Machine-learning estimates for possibly hypothetical materials (not simulated directly).

ML-DFT-r2SCAN gives Co2CuNiO6 (P4/nmm) a volume per atom of 9.32 Å^3/atom.

ML-r2SCAN+rVV10 gives Pt3Te4 (0001) on CrGeTe3 (0001) a shortest distance across the interface of 3.71 angstrom.